- Fm-3m CsH(100) on C2/c NdNbO4(010): ML-r2SCAN+rVV10 with HSE06 band edges (remark: 4f levels left out) valence offset (film less substrate) 3.0 eV
- cubic ScNiSb(110) with a trigonal La2O2Se(01-11) overlayer: ML-r2SCAN+rVV10 with HSE06 band edges valence offset (film less substrate) -2.2 eV
- Fm-3m Cs2TeCl6(100) on Pnma SrHfO3(010), fit 4: ML-r2SCAN+rVV10 with HSE06 band edges valence offset (film less substrate) -0.1 eV
- cubic RbH(100) with an orthorhombic NaMgF3(010) overlayer: ML-r2SCAN+rVV10 with HSE06 band edges valence offset (film less substrate) -4.0 eV
- cubic Si(111) with a cubic ZrOS(110) overlayer, fit 3: ML-r2SCAN+rVV10 with HSE06 band edges valence offset (film less substrate) -2.2 eV
- trigonal SiO2(10-10) with an orthorhombic InGaN2(110) [wurtzite (10-10)] overlayer: ML-r2SCAN+rVV10 with HSE06 band edges valence offset (film less substrate) 2.2 eV
- tetragonal Ca4P2O(001) with a cubic SrS(100) overlayer: ML-r2SCAN+rVV10 with HSE06 band edges valence offset (film less substrate) -1.5 eV
- hexagonal Sc2O2S(0001) with a rhombohedral Bi2Se3(0001) overlayer: ML-r2SCAN+rVV10 with HSE06 band edges valence offset (film less substrate) 0.0 eV
- cubic BeTe(110) with a monoclinic HfSe3(001) overlayer: ML-r2SCAN+rVV10 with HSE06 band edges valence offset (film less substrate) -0.4 eV
- tetragonal Na2HgO2(001) with a cubic MgS(100) overlayer: ML-r2SCAN+rVV10 with HSE06 band edges valence offset (film less substrate) 0.6 eV
- Pnma LaScO3(100) on Pmc21 ScAlN2(110) [wurtzite (10-10)]: ML-r2SCAN+rVV10 with HSE06 band edges valence offset (film less substrate) -1.7 eV
- trigonal AlAsO4(01-12) with an orthorhombic KO(110) overlayer: ML-r2SCAN+rVV10 with HSE06 band edges valence offset (film less substrate) 3.5 eV
- Pmc21 AlInN2(100) [wurtzite (11-20)] on I-4 Cu2ZnSnS4(100): ML-r2SCAN+rVV10 with HSE06 band edges valence offset (film less substrate) -1.1 eV
- tetragonal LaSF(001) with an orthorhombic BaBr2(001) overlayer: ML-r2SCAN+rVV10 with HSE06 band edges valence offset (film less substrate) -0.3 eV
- tetragonal MgSb2O6(100) with a tetragonal Rb2HgO2(001) overlayer: ML-r2SCAN+rVV10 with HSE06 band edges valence offset (film less substrate) 2.7 eV
- P63mc InN(11-20) on P42/mnm GeO2(101), fit 2: ML-r2SCAN+rVV10 with HSE06 band edges valence offset (film less substrate) 1.4 eV
- rhombohedral AlF3(01-12) with a cubic InP(110) overlayer: ML-r2SCAN+rVV10 with HSE06 band edges valence offset (film less substrate) 6.5 eV
- cubic MgSe(100) with an orthorhombic PtGeSe(100) overlayer: ML-r2SCAN+rVV10 with HSE06 band edges valence offset (film less substrate) 0.8 eV
- P-3m1 CaMg2N2(0001) on P42/mnm GeO2(100): ML-r2SCAN+rVV10 with HSE06 band edges valence offset (film less substrate) 3.5 eV
- P63mc BeO(10-10) on I4/mmm OsAl2(101): ML-r2SCAN+rVV10 with HSE06 band edges valence offset (film less substrate) -5.0 eV
- orthorhombic SiB3(100) with a tetragonal Rb2CaH4(001) overlayer, fit 2: ML-r2SCAN+rVV10 with HSE06 band edges valence offset (film less substrate) -1.3 eV
- tetragonal Si3Ge(210) [diamond structure (310)] with a tetragonal La2O2Te(103) overlayer, fit 2: ML-r2SCAN+rVV10 with HSE06 band edges valence offset (film less substrate) -1.0 eV
- tetragonal AlInAs2(100) [zincblende (110)] with an orthorhombic InGaN2(110) [wurtzite (10-10)] overlayer: ML-r2SCAN+rVV10 with HSE06 band edges valence offset (film less substrate) -1.1 eV
- cubic Y2Ti2O7(100) with a tetragonal SnO2(110) overlayer: ML-r2SCAN+rVV10 with HSE06 band edges valence offset (film less substrate) -0.5 eV
- monoclinic Nb2O5(100) with an InSe(0001) [P-6m2] overlayer: ML-r2SCAN+rVV10 with HSE06 band edges valence offset (film less substrate) 3.0 eV
- cubic CdTe(110) with a hexagonal In2Se3(10-10) overlayer: ML-r2SCAN+rVV10 with HSE06 band edges valence offset (film less substrate) -0.5 eV
- cubic AgBr(100) with a hexagonal SrP(10-10) overlayer: ML-r2SCAN+rVV10 with HSE06 band edges valence offset (film less substrate) 1.3 eV
- orthorhombic SrGd2O4(001) with an orthorhombic YCrO3(001) overlayer: ML-r2SCAN+rVV10 with HSE06 band edges (remark: 4f levels left out) valence offset (film less substrate) 0.7 eV
- cubic BaSnO3(100) with a cubic GaP(110) overlayer: ML-r2SCAN+rVV10 with HSE06 band edges valence offset (film less substrate) 2.0 eV
- cubic InP(100) with a trigonal SrMg2As2(0001) overlayer: ML-r2SCAN+rVV10 with HSE06 band edges valence offset (film less substrate) 0.0 eV
- trigonal Si3N4(10-10) with a rhombohedral SmSI(0001) overlayer: ML-r2SCAN+rVV10 with HSE06 band edges (remark: 4f levels left out) valence offset (film less substrate) -0.6 eV
- Pbam Ca2SnO4(111) on Cmcm MgTi2O5(001): ML-r2SCAN+rVV10 with HSE06 band edges valence offset (film less substrate) 0.0 eV